## Zn2ZrTiP4 (Pc), (010) surface
ML-r2SCAN meta-GGA results
specific surface energy: 0.9 J m-2

## Ca3Pt6Al2 (Im-3m)
ML-r2SCAN meta-GGA results
plasma frequency: 3.3 eV

## (1 0 1)-oriented Zr$_{2}$N$_{2}$Se surface (Immm, No. 71)
ML-r2SCAN meta-GGA results
ionization energy: 5.2 eV

## NaBaAsS$_{3}$ (P$\bar{3}$, No. 147), V$_\text{Ba}^{0}$, Ba-rich
ML-r2SCAN+rVV10 results
formation energy E$_{f}$: 7.4 eV

## Mg4CdZnSbAs3 (P3m1), Te on As's site
ML-r2SCAN with HSE06 band edges results
remark: further charges may be stable
donor level (+/0) above E$_{v}$: 0.6 eV

## In$_{0.5625}$Ga$_{0.4375}$As/In$_{0.25}$Al$_{0.75}$As$_{0.625}$Sb$_{0.375}$ heterostructure (substrate: GaAs(001))
ML-HSE06 + SOC results
remark: this method failed a lab check
barrier height for electrons going from In$_{0.5625}$Ga$_{0.4375}$As to In$_{0.25}$Al$_{0.75}$As$_{0.625}$Sb$_{0.375}$: 0.6 eV

## RhPbRuO$_{6}$ (rhodium lead ruthenium oxide) (P4$_{2}$nm, No. 102)
ML-r2SCAN meta-GGA results
plasma frequency: 0.7 eV

## interface between palladium(001) and wurtzite-type aluminum nitride (11$\bar{2}$0)
ML-r2SCAN+rVV10 results
remark: this method failed a lab check
work of separation (WoS): 2.3 J m-2

## TlCr(CO3)2 (R-3)
ML-HSE06 hybrid DFT results
predicted band gap E$_{g}$: 4.3 eV

## crystalline Ag$_{3}$Sc/a-Al$_{2}$O$_{3}$ stack, with 2 interfacial O atoms per nm²
ML-r2SCAN meta-GGA results
remark: a learned potential made the glass
unrelaxed interfacial separation energy per unit area: 3.0 J m-2

## Ru-Ir compound RuIr$_{3}$ (R32, No. 155), (01$\bar{1}$8) surface plane
ML-r2SCAN meta-GGA results
specific surface energy: 3.0 J m-2

## hcp osmium(0001) covered by hexagonal La$_{10}$Si$_{8}$O$_{3}$(10$\bar{1}$0)
ML-r2SCAN+rVV10 results
remark: this method failed a lab check
work of interfacial separation: 3.4 J m-2

## (0 1 0)-oriented Ta$_{2}$Nb$_{14}$Ni$_{3}$Pt$_{4}$W surface (Cmmm, No. 65)
ML-r2SCAN meta-GGA results
specific surface energy: 2.5 J m-2

## In$_{0.5}$Al$_{0.5}$Sb/aluminum arsenide heterostructure (substrate: GaAs(110))
ML-HSE06 + SOC results
remark: this method failed a lab check
barrier height for electrons going from In$_{0.5}$Al$_{0.5}$Sb to AlAs: 0.4 eV

## γ-Bi$_{2}$MoO$_{6}$(120) covered by fcc cobalt(111)
ML-r2SCAN+rVV10 results
remark: this method failed a lab check
work of interfacial separation: 1.3 J m-2

## lutetium tantalate (LuTaO$_{4}$) (P2/c, No. 13), N$_\text{O}$
ML-HSE06 hybrid DFT results
remark: further charges may be stable
donor level (+/0) above E$_{v}$: 1.8 eV

## a-Pb–As–Te (28 at.% Pb, 47 at.% As and 25 at.% Te)
ML-r2SCAN with HSE06's shift results
remark: a learned potential made the glass; this method failed a lab check
predicted Tauc gap: 0.6 eV

## calcium hydrogen difluoride (Ca(HF$_{2}$)$_{2}$) (Fddd, No. 70)
ML-HSE06 hybrid DFT results
predicted band gap E$_{g}$: 10.0 eV

## GeH$_{4}$Pd$_{3}$O$_{6}$ (Ama2, No. 40)
ML-r2SCAN+rVV10 results
K$_{0}$: 78 GPa

## Co–Ta–Bi metallic glass (88 at.% Co, 9 at.% Ta and 3 at.% Bi)
ML-r2SCAN meta-GGA results
remark: a learned potential made the glass
ΔE$_{f}$: 0.1 eV/atom

## Ba$_{9}$V$_{4}$Sb$_{2}$O$_{24}$ (P$\bar{3}$m1, No. 164), one vanadium and one barium atom with their lattice sites swapped, charge: 0
ML-r2SCAN meta-GGA results
ΔE for site exchange of a nearby atom pair: 5.2 eV

## TiC on ZnSe(001)
ML-r2SCAN meta-GGA results
interfacial energy σ: 0.2 J m-2

## crystalline Pd$_{3}$Hf/a-HfO$_{2}$ stack
ML-r2SCAN meta-GGA results
remark: a learned potential made the glass
unrelaxed interfacial separation energy per unit area: 2.8 J m-2

## Tl$_{2}$ZrW$_{2}$Te$_{6}$ (thallium zirconium tungsten telluride) (P$\bar{6}$2m, No. 189)
ML-r2SCAN+rVV10 results
G-modulus: 23 GPa